# Surrogate-model predictions for possibly hypothetical materials (not simulated directly)

Formula	Space group	Functional	Estimated Eg [eV]
Sr3La10Te8Se6	Immm	ML-HSE	0.0
ScLaSr2O5	No. 14	ML-G0W0 with spin-orbit coupling	5.8
WAlInO6	No. 150	ML-HSE	4.3
Mn2Rb3O5	No. 2	ML-HSE	2.9
Ga3Mg6Ag2KTe12	No. 1	ML-HSE	2.3
TaInCaO5	No. 15	ML-HSE	4.5
Hg2Cs3Cl7	No. 59	ML-HSE	2.4
Li3Fe2As4O14	No. 1	ML-HSE	2.5
ZrS2Br2	No. 12	ML-HSE06+D3	2.5
TiMgBi2O6	No. 146	ML-HSEsol	4.0
InTeCl	No. 198	ML-GW (G₀W₀@HSE06)	3.2
W4Cu4La3Sr5O24	No. 1	ML-HSE	1.1